Estimates for ideal, clean interfaces

MgPd(110) on PtSi(100) by estimated r2SCAN+rVV10 → work of separation 2.72 J/m²
YbIn(100) on Pd₄S(001) by estimated r2SCAN+rVV10 → work of separation 3.94 J/m²